Formula	Symmetry	System	Functional	Remark	Result
a-Si$_{0.76}$Ti$_{0.24}$O$_{x}$N$_{y}$ (N/(N+O) = 0.35)	-	-	an ML model of a learned potential	-	density 2.87 g/cm³
SrGe$_{4}$O$_{9}$	C2, #5	-	ML-r2SCAN	-	hole mass 6.2 m_e
NbNi4Pd	F-43m	(111) surface	ML-r2SCAN	-	work function 4.90 eV
La$_{2}$Gd$_{4}$Y$_{3}$Sb$_{3}$O$_{21}$	P3$_{2}$21, #154	-	ML-r2SCAN	-	shear modulus 72 GPa
KNdP$_{4}$O$_{12}$	P2$_{1}$, #4	-	ML-r2SCAN	-	hole mass 15.5 m_e
a-Al$_{0.52}$Ta$_{0.48}$O$_{1.98}$	-	-	ML-r2SCAN+rVV10	a learned potential made the glass	density 5.89 g/cm³
bilayer VOF3	-	-	ML-r2SCAN+rVV10	this method failed a lab check	work of separation 0.230 J/m²
tin monoxide (001) [P4/nmm] on top of BST50(100) [I4mm] [perovskite (110)], coincidence cell 2	-	-	ML-r2SCAN+rVV10 with HSE06 band edges	-	valence offset (film less substrate) 2.82 eV
InP$_{0.8125}$As$_{0.1875}$/In$_{0.625}$Ga$_{0.375}$As$_{0.4375}$P$_{0.5625}$ heterostructure, strained to InP (110)	-	-	ML-HSE06 + SOC	this method failed a lab check	electron barrier from the first layer into the second -0.10 eV
In2ScN3	Immm	(011) surface, from the bulk band edges	ML-HSE06	-	ionization energy 4.84 eV
Ca$_{2}$LaAgF$_{8}$	I4/mmm, #139	(112) surface plane	ML-r2SCAN	-	surface energy 0.50 J/m²
Ta$_{2}$Fe$_{4}$AlSi	P4/mmm, #123	-	ML-r2SCAN	-	formation energy -0.27 eV per atom
RuAl(110) on AlPO4(10−12) (berlinite structure)	-	-	ML-r2SCAN+rVV10 with HSE06 band edges	-	electron barrier 2.86 eV
K5NaHSe4	Cmmm	-	ML-r2SCAN+rVV10	-	hole mass 3.8 m_e
a-Si$_{0.71}$Ca$_{0.14}$Al$_{0.09}$B$_{0.06}$O$_{1.785}$	-	-	ML-r2SCAN	a learned potential made the glass	static dielectric constant 5.29
BaSb$_{2}$Se$_{4}$	P2$_{1}$/c, #14	(11$\bar{3}$) surface plane	ML-r2SCAN	-	surface energy 0.27 J/m²
MgTeS	F-43m	-	ML-HSE06	-	predicted band gap 0.36 eV
La$_{2}$RuGe$_{3}$	Fmmm, #69	(101) surface plane	ML-RPBE	-	adsorption energy of CO by RPBE -1.90 eV
Y5AgZn4	P4/mmm	-	ML-r2SCAN	-	plasma frequency 3.71 eV
Li2HgGeTe2S2	C2	Te vacancy, in the growth that favours it most	ML-r2SCAN+rVV10 with HSE06 band edges	further charges may be stable	formation energy with Fermi level in mid gap 1.39 eV
CsAgHfSe3	P21/m	-	ML-r2SCAN+rVV10	-	electron effective mass 0.72 electron masses
SnZr4O	C2/c	(100) surface	ML-r2SCAN	-	work function 3.61 eV
Sr$_{16}$Mg$_{10}$Zn$_{24}$Pt$_{9}$	I4/mmm, #139	-	ML-r2SCAN	-	shear modulus 22.5 GPa
Na$_{2}$AgPdF$_{6}$	P1, #1	-	ML-r2SCAN	-	electron effective mass 3.2 electron masses
Ag$_{3}$Y$_{4}$Te$_{8}$	Imm2, #44	(110) surface plane	an ML model of the study of adsorption in HSE06 (starting from r2SCAN's structures)	-	adsorption energy of O by HSE06 0.60 eV
CrV$_{2}$O$_{6}$	P2$_{1}$, #4	-	ML-r2SCAN+U	-	hole mass 5.1 m_e
CuMn(CO$_{3}$)$_{2}$	P2$_{1}$/c, #14	(111) surface plane, from the bulk band edges	ML-HSE06	-	ionization energy 7.71 eV
amorphous Si63Mg31Ti6 oxide	-	-	ML-HSE06	a learned potential made the glass	predicted gap with tail states 4.62 eV
barium zinc fluoride (010) [Cmc2$_{1}$] with a ruthenium diboride (110) [Pmmn] overlayer	-	-	ML-r2SCAN+rVV10 with HSE06 band edges	this method failed a lab check	electron barrier 2.09 eV
Ag$_{2}$MgSnSe$_{4}$	Pmn2$_{1}$, #31	antisite silver on the magnesium sublattice ($\mathrm{Ag_{Mg}}$)	ML-r2SCAN+rVV10 with HSE06 band edges	further charges may be stable	transition level above valence band (0/-1) 0.19 eV
Rb$_{2}$HgO$_{2}$(001) [I4/mmm]/thorium dioxide (110) [Fm$\bar{3}$m], coincidence cell 4	-	-	ML-r2SCAN+rVV10	this method failed a lab check	work of separation 0.69 J/m²
LaAgTe2	P21/c	-	ML-r2SCAN	-	formation energy -1.21 eV per atom